Calculated results with some random noise added

bulk 2H-WS2, Sb_i(0), unpaired electrons: 1 by approximate r2SCAN (remark: r2SCAN's barrier changed by -0.34 eV from the smaller supercell to the larger, so it may not be converged in the cell's size) => long-range migration barrier (within the (0 0 1) plane) 0.25 eV
CdTe in F-43m, migration of interstitial In, zinc-blende, charge +3 by approximate HSE06 (remark: In r2SCAN a form with the displaced host atom further from the guest, or the host further rearranged, lies up to 0.6 eV below the lowest compact form) => long-range migration barrier (in all three dimensions) 0.53 eV
fluorite CaF2, interstitially diffusing Zn in the 0 charge state by approximate r2SCAN => hopping barrier for long-range diffusion (in all three dimensions) 0.84 eV
BN, Ca_i with charge +2, hexagonal by approximate r2SCAN => migration barrier (within the (0 0 1) plane) 0.99 eV
quartz-type GeO2, Pt_int [0] by approximate HSE06 => diffusion barrier (along [0 0 1]) 0.9 eV
TaN in P-6m2, W substituting Ta and migrating via a Ta vacancy, WC-type by approximate r2SCAN => migration enthalpy (along [0 0 1]) 4.19 eV
SnO2 in P42/mnm, migration of interstitial gold, rutile, charge +1 by approximate r2SCAN => hopping barrier for long-range diffusion (along [0 0 1]) 0.3 eV
zinc-blende ZnSe, interstitial Ga atoms carrying total charge +3 by approximate r2SCAN => energy barrier for diffusion (excluding formation) (in all three dimensions) 2.04 eV
TaC in Fm-3m, vanadium migration by the vacancy mechanism, rock-salt, on Ta's site, paired with a vacancy of Ta by approximate r²SCAN (remark: The lowest form has the vacancy as far from the guest as the definition allows, so they may repel, and be kept together only by the definition) => 3D migration barrier 4.68 eV
orthorhombic YF3, interstitial P atom carrying total charge +5 by approximate r2SCAN (remark: 1 of the search's elastic bands or relaxations gave no result, which could hide a lower path) => migration enthalpy (along [0 1 0]) 2.15 eV
zinc-blende InP, -4 state of vacancy-assisted Be on In sites (with V_In) by approximate r2SCAN (remark: The guest and the vacancy have formal charges of one sign, so they may repel, and be kept together only by the definition) => hopping barrier for long-range diffusion (in all three dimensions) 1.76 eV